Estimates from a network trained on simulations for known or invented materials

1. cubic YHfSc3Pt3O14 in Fd-3m, No. 227: ML-r2SCAN and HSE06 ε_inf 5.36
2. Ge55As26Te19 glass: ML-r2SCAN+rVV10 (remark: a learned potential made the glass) density (d) 5.29 g/cm^3
3. Fm-3m LiF(100) on F-43m AlP(110): ML-r2SCAN+rVV10 (remark: this method failed a lab check) ideal work of separation (W_sep) 0.49 J/m^2
4. hexagonal GaB2 in P6/mmm, No. 191, (10-11)-oriented surface: ML-r2SCAN work function φ 4.49 eV
5. Cs2LiScCl6 in Fm-3m: ML-r2SCAN+rVV10 shear modulus G 16.1 GPa
6. monoclinic SrIrIn in C2/m, No. 12: ML-r2SCAN predicted band-gap energy 0.00 eV
7. rhombohedral Sr3BiCuTi3O12 in R3c, No. 161, neutral missing O atom (VO), O-rich limit: ML-r2SCAN formation energy E_f 1.24 eV
8. ZrNiSn in F-43m, Cr on Sn's site, in the growth that favours it most: ML-r2SCAN with HSE06 band edges (remark: further charges may be stable) E_form (EF at midgap) 1.82 eV
9. rhombohedral potassium lutetium sulfide (0001) with a strontium orthogermanate (001) (I4/mmm) overlayer: ML-r2SCAN+rVV10 with HSE06 band edges barrier height for holes going from the film to the substrate -2.37 eV
10. BP3Br2O4F6 in P2/c: ML-r2SCAN+rVV10 shear modulus G 5.5 GPa
11. cubic Zr2CrNa in Fm-3m, No. 225: ML-r2SCAN, quasi-harmonic to first order average linear CTE at 300 K (r2SCAN) 15.5 ppm/K
12. tetragonal In2AsSe in I4_1/amd, No. 141: ML-r2SCAN (remark: without LO-TO splitting) highest optical phonon frequency at Γ 160 1/cm
13. 46La2O3–38SiO2–16.1TiO2 glass (mol%): ML-r2SCAN (remark: a learned potential made the glass) formation energy per atom (ΔEf) -3.47 eV atom⁻¹
14. tetragonal BiCu3S4 in I-42m, No. 121, single Bi ↔ Cu site swap, charge: 0: ML-r2SCAN site-exchange energy for two neighboring atoms 0.86 eV
15. orthorhombic Cu2SnTe3(010) deposited on FeBS3(0001) (R-3c): ML-r2SCAN+rVV10 with HSE06 band edges (remark: this method failed a lab check) barrier height ΦBn 0.43 eV
16. 81.7ZnO–18.3Ta2O5 glass (mol%): ML-r2SCAN with HSE06's shift (remark: a learned potential made the glass; this method failed a lab check) predicted Tauc optical gap 4.04 eV